Neural-network predictions for known or invented materials (not simulated directly)

Ba₁₀Ge₅Te₁₀Cl₄F₆ (space group #2), temperature: 300 K by ML-r2SCAN+rVV10 => median relaxation time of heat-carrying phonons 9.3 ps
Y₉InSi₃S₂₁ (space group #35), temperature: 300 K by ML-r2SCAN+rVV10 => median relaxation time of heat-carrying phonons 8.9 ps
Ag₂BeGeS₄ (space group #82), temperature: 300 K by ML-r²SCAN => median relaxation time of heat-carrying phonons 7.0 ps
TeN₂ (space group #19), temperature: 300 K by ML-r²SCAN => median relaxation time of heat-carrying phonons 11.5 ps
Na₃CrBiF₈ (space group #65), temperature: 300 K by ML-r²SCAN => median relaxation time of heat-carrying phonons 4.2 ps
PtZrO₄ (space group #109), temperature: 300 K by ML-r²SCAN => median relaxation time of heat-carrying phonons 15.7 ps
La₂Zr₃O₁₂ (space group #15), temperature: 300 K by ML-r²SCAN => median relaxation time of heat-carrying phonons 5.4 ps
Ba2Fe2S5 (space group C2/m), at 300 K by ML-r2SCAN+rVV10 => median relaxation time of heat-carrying phonons 6.6 ps
Y₃BiO₃ (space group #12), temperature: 300 K by ML-r²SCAN => median relaxation time of heat-carrying phonons 7.6 ps
La₂YCuAs₂O₂ (space group #115), temperature: 300 K by ML-r²SCAN => median relaxation time of heat-carrying phonons 5.8 ps
TlP₃O₈ (space group #11), temperature: 300 K by ML-r²SCAN => median relaxation time of heat-carrying phonons 0.79 ps
Sr3SnSe4 (space group Pmm2), at 300 K by ML-r2SCAN+rVV10 => median relaxation time of heat-carrying phonons 5.9 ps
NbSbO₄ (space group #60), temperature: 300 K by ML-r²SCAN => median relaxation time of heat-carrying phonons 2.56 ps
Sr₃Zr₃Ta₂Tl₄S₂₀ (space group #62), temperature: 300 K by ML-r2SCAN+rVV10 => median relaxation time of heat-carrying phonons 5.4 ps
Pa₂Sn₄O₉ (space group #12), temperature: 300 K by ML-r²SCAN => median relaxation time of heat-carrying phonons 15.1 ps
KV4N7 (space group Pnma), at 300 K by ML-r²SCAN => median relaxation time of heat-carrying phonons 3.64 ps
Ba₅Hf₂Ta₂Fe₂O₁₇ (space group #14), temperature: 300 K by ML-r2SCAN+U => median relaxation time of heat-carrying phonons 8.2 ps
ZnGa2SiN4 (space group I-42m), at 300 K by ML-r²SCAN => median relaxation time of heat-carrying phonons 80 ps
LaScCuSeO₇ (space group #4), temperature: 300 K by ML-r2SCAN+U => median relaxation time of heat-carrying phonons 8.4 ps
GaRuO₄ (space group #14), temperature: 300 K by ML-r²SCAN => median relaxation time of heat-carrying phonons 11.4 ps
PtGeF6 (space group C2/m), at 300 K by ML-r2SCAN+rVV10 => median relaxation time of heat-carrying phonons 6.8 ps
InGeAsS (space group P3m1), at 300 K by ML-r2SCAN+rVV10 => median relaxation time of heat-carrying phonons 37.6 ps
BaNa₃HfAg₂Br₁₁ (space group #12), temperature: 300 K by ML-r2SCAN+rVV10 => median relaxation time of heat-carrying phonons 5.1 ps
Ba₄S₂OF₂ (space group #14), temperature: 300 K by ML-r²SCAN => median relaxation time of heat-carrying phonons 11.6 ps